Surrogate-model predictions

We ran estimated r2SCAN+rVV10 on trigonal Ag₂F(10-10) deposited on trigonal HfTe₂(0001) and found that its work of separation (WoS) is 0.66 J/m2.
We ran estimated r2SCAN+rVV10 on cubic Ir(111) deposited on C15 NdPt₂(110) and found that its work of separation (WoS) is 3.8 J/m2.
When α2-Ti₃Al(0001) deposited on cubic LaCd(110) is calculated with estimated r2SCAN+rVV10, the work of separation (WoS) is 2.58 J/m2.
When hexagonal AuSn(10-11) deposited on cubic SrHg(110) is calculated with estimated r2SCAN+rVV10, the work of separation (WoS) is 1.75 J/m2.
We ran estimated r2SCAN+rVV10 on CuZn(110) on top of Sc₂Si₂O₇(110) (remark: this method failed a lab check: a work of adhesion's change between two substrates) and found that its interfacial cleavage energy is 0.73 J/m2.
We ran estimated r2SCAN+rVV10 on Fm-3m ScSe(100) on I4/mmm Ba2ZrS4(001) (remark: this method failed a lab check: work of separation) and found that its work of separation (WoS) is 0.69 J/m2.
We ran estimated r2SCAN+rVV10 on orthorhombic SrRuO₃(010) deposited on trigonal CaMg₂Sb₂(0001) (remark: this method failed a lab check: work of separation) and found that its work of separation (WoS) is 2.54 J/m2.
When trigonal Sb₂Te(0001) deposited on hexagonal Pd₂Si(0001) is calculated with estimated r2SCAN+rVV10, the work of separation (WoS) is 1.26 J/m2.
When F-43m AlAs(110) on Pnma LaRhO3(001) is calculated with estimated r2SCAN+rVV10, the work of separation (WoS) is 2.62 J/m2.
We ran estimated r2SCAN+rVV10 on rhombohedral KBrO₃(11-20) deposited on tetragonal AgGaS₂(110) and found that its work of separation (WoS) is 0.46 J/m2.
When L10 MnPt(110) deposited on B2 HoRh(100) is calculated with estimated r2SCAN+rVV10, the work of separation (WoS) is 3.9 J/m2.
We ran estimated r2SCAN+rVV10 on rhombohedral RbDyO₂(0001) deposited on trigonal La₂O₃(01-11) and found that its work of separation (WoS) is 0.21 J/m2.
When bcc Cr(111) deposited on hexagonal Be(0001) is calculated with estimated r2SCAN+rVV10, the work of separation (WoS) is 3.35 J/m2.
When anti-ThCr2Si2-type La₂BiO₂(103) deposited on trigonal Te(10-10) is calculated with estimated r2SCAN+rVV10 (remark: this method failed a lab check: work of separation), the work of separation (WoS) is 0.66 J/m2.
We ran estimated r2SCAN+rVV10 on Ca(001) on Y2Si2O7(111) (thortveitite structure) (remark: this method failed a lab check: a work of adhesion's change between two substrates) and found that its interfacial cleavage energy is 1.2 J/m2.
We ran estimated r2SCAN+rVV10 on Ca(001) on RuO2(110) (rutile structure) (remark: this method has passed no lab check, and failed one on pairs that react) and found that its interfacial cleavage energy is 3.65 J/m2.
When cubic NdB₆(111) deposited on rhombohedral Bi₂Te₂Se(0001) is calculated with estimated r2SCAN+rVV10 (remark: this method failed a lab check: work of separation), the work of separation (WoS) is 0.39 J/m2.
We ran estimated r2SCAN+rVV10 on bcc V(110) deposited on orthorhombic Cu₃Sn(100) and found that its work of separation (WoS) is 3.98 J/m2.
We ran estimated r2SCAN+rVV10 on Ti(0001) on HfSiO4(101) (zircon structure) (remark: this method failed a lab check: a work of adhesion's change between two substrates) and found that its interfacial cleavage energy is 2.4 J/m2.
When fcc Pd(100) deposited on orthorhombic InVO₄(010) is calculated with estimated r2SCAN+rVV10 (remark: this method failed a lab check: work of separation), the work of separation (WoS) is 1.41 J/m2.
When hexagonal Co(10-10) deposited on orthorhombic K₂PtS₂(011) is calculated with estimated r2SCAN+rVV10 (remark: this method failed a lab check: work of separation), the work of separation (WoS) is 0.94 J/m2.
We ran estimated r2SCAN+rVV10 on cubic TbHg(110) deposited on spinel ZnAl₂S₄(110) (remark: this method failed a lab check: work of separation) and found that its work of separation (WoS) is 1.68 J/m2.
When orthorhombic CaH₂(100) deposited on olivine-type Ca₂GeO₄(100) is calculated with estimated r2SCAN+rVV10, the work of separation (WoS) is 0.75 J/m2.
We ran estimated r2SCAN+rVV10 on tetragonal ZrS(001) deposited on rhombohedral MgPdF₆(01-12) (remark: this method failed a lab check: work of separation) and found that its work of separation (WoS) is 2.95 J/m2.